# Estimates from a network trained on simulations for possibly hypothetical materials (not calculations)

crystal & space group & case & theory & result \\
\hline
cubic LaBa2SbO6 & Fm-3m, no. 225 & at 300 kelvin & ML-r2SCAN meta-GGA & isotopically pure lattice thermal conductivity 1.99 W/m-K \\
triclinic Al3CoY4O12 & P-1, no. 2 & at 300 kelvin & ML-r²SCAN+U & isotopically pure lattice thermal conductivity 8.9 W/m-K \\
monoclinic Bi3AsTe6 & Cm, no. 8 & - & ML-r2SCAN meta-GGA & mean κ_lat at 300 K with no phonon–isotope scattering (r2SCAN phonon BTE) 0.88 W/m-K \\
CsLiNpSe3 & Cmcm & - & ML-r²SCAN+rVV10 & mean κ_lat at 300 K with no phonon–isotope scattering (r2SCAN phonon BTE) 2.15 W/m-K \\
monoclinic Al(OH)2Cl·2H2O & C2/c, no. 15 & at 300 kelvin & ML-r2SCAN meta-GGA & isotopically pure lattice thermal conductivity 2.93 W/m-K \\
monoclinic LaBaTlSi3O9 & Cc, no. 9 & - & ML-r2SCAN meta-GGA & mean κ_lat at 300 K with no phonon–isotope scattering (r2SCAN phonon BTE) 1.00 W/m-K \\
orthorhombic HfSiC2 & P2_12_12, no. 18 & temperature: 300 & ML-r²SCAN+rVV10 & mean κ_lat at 300 K with no phonon–isotope scattering (r2SCAN phonon BTE) 17.1 W/m-K \\
monoclinic AsS2 & P2_1/c, no. 14 & temperature: 300 & ML-r²SCAN+rVV10 & mean κ_lat at 300 K with no phonon–isotope scattering (r2SCAN phonon BTE) 1.36 W/m-K \\
triclinic MgLi4Sr16PoO24 & P-1, no. 2 & at 300 kelvin & ML-r2SCAN meta-GGA & isotopically pure lattice thermal conductivity 1.89 W/m-K \\
Mg4GeSi & R-3m & - & ML-r²SCAN+rVV10 & mean κ_lat at 300 K with no phonon–isotope scattering (r2SCAN phonon BTE) 7.9 W/m-K \\
Zn12SnGe5O24 & P1 & at 300 K & ML-r2SCAN meta-GGA & isotopically pure lattice thermal conductivity 6.6 W/m-K \\
triclinic AuBi3Ag2S2O4 & P-1, no. 2 & at 300 kelvin & ML-r²SCAN+rVV10 & isotopically pure lattice thermal conductivity 1.03 W/m-K \\
CrTa2O5N & Pmn21 & at 300 K & ML-r²SCAN+U & isotopically pure lattice thermal conductivity 11.9 W/m-K \\
Mg3BeHgTeSe4 & I-42m & - & ML-r2SCAN meta-GGA & mean κ_lat at 300 K with no phonon–isotope scattering (r2SCAN phonon BTE) 3.02 W/m-K \\
BaY2S4 & Cmcm & at 300 K & ML-r²SCAN+rVV10 & isotopically pure lattice thermal conductivity 3.6 W/m-K \\
rhombohedral DyRbTe2 & R-3m, no. 166 & at 300 kelvin & ML-r²SCAN+rVV10 & isotopically pure lattice thermal conductivity 2.65 W/m-K \\
trigonal MoWSe3S & P3m1, no. 156 & at 300 kelvin & ML-r²SCAN+rVV10 & isotopically pure lattice thermal conductivity 54 W/m-K \\
full-Heusler TiFe2Si & - & at 300 kelvin & ML-r2SCAN meta-GGA & isotopically pure lattice thermal conductivity 90 W/m-K \\
hexagonal Pd3K2S4 & P6_222, no. 180 & - & ML-r2SCAN meta-GGA & mean κ_lat at 300 K with no phonon–isotope scattering (r2SCAN phonon BTE) 1.33 W/m-K \\
trigonal OsNiSrO6 & P312, no. 149 & at 300 kelvin & ML-r²SCAN+U & isotopically pure lattice thermal conductivity 4.5 W/m-K \\
orthorhombic EuBr2 & Pnma, no. 62 & at 300 kelvin & ML-r²SCAN+rVV10 & isotopically pure lattice thermal conductivity 0.75 W/m-K \\
Cs5W2ICl8O4F4 & C2/c & - & ML-r2SCAN meta-GGA & mean κ_lat at 300 K with no phonon–isotope scattering (r2SCAN phonon BTE) 0.36 W/m-K \\
hexagonal CuLa3SiS7 & P6_3, no. 173 & at 300 kelvin & ML-r2SCAN meta-GGA & isotopically pure lattice thermal conductivity 2.78 W/m-K \\
rhombohedral HgK3Rb3F8 & R-3m, no. 166 & at 300 kelvin & ML-r2SCAN meta-GGA & isotopically pure lattice thermal conductivity 1.08 W/m-K \\
rhombohedral SmAgSe2 & R-3m, no. 166 & at 300 kelvin & ML-r²SCAN+rVV10 & isotopically pure lattice thermal conductivity 0.91 W/m-K \\
monoclinic ScZrLu3Ba2H2O9 & Cm, no. 8 & at 300 kelvin & ML-r2SCAN meta-GGA & isotopically pure lattice thermal conductivity 3.6 W/m-K \\
tetragonal Al2GeSeS & P4/m, no. 83 & at 300 kelvin & ML-r2SCAN meta-GGA & isotopically pure lattice thermal conductivity 12.8 W/m-K \\
rhombohedral CaBiTiP3O12 & R3c, no. 161 & at 300 kelvin & ML-r2SCAN meta-GGA & isotopically pure lattice thermal conductivity 1.28 W/m-K \\
thorianite (ThO2) & - & at 300 kelvin & ML-r2SCAN meta-GGA & isotopically pure lattice thermal conductivity 16.8 W/m-K \\
monoclinic Ga4CdO7 & C2/c, no. 15 & - & ML-r2SCAN meta-GGA & mean κ_lat at 300 K with no phonon–isotope scattering (r2SCAN phonon BTE) 5.3 W/m-K \\
cubic Sr4SiSb4 & P-43n, no. 218 & - & ML-r²SCAN+rVV10 & mean κ_lat at 300 K with no phonon–isotope scattering (r2SCAN phonon BTE) 1.66 W/m-K \\
orthorhombic ZnAl2Sr3S6F4 & Pnma, no. 62 & at 300 kelvin & ML-r2SCAN meta-GGA & isotopically pure lattice thermal conductivity 1.65 W/m-K \\